Approximate values from a learned model for materials that may not exist:

melt-quenched amorphous (Al2O3)0.44(Ta2O5)0.284(SiO2)0.276 by ML-r2SCAN (remark: a learned potential made the glass) => low-frequency dielectric constant 10
Sc3Zn2In (P4/mmm, no. 123) by ML-r2SCAN => plasma energy ħω_p 3.6 eV
Ta3Zn2RhAu (Cmmm, no. 65) by ML-r2SCAN => shear modulus 71 GPa
MgAu2GeS4 (I-42m, no. 121) by ML-HSE06 => enthalpy of formation -0.5 eV/atom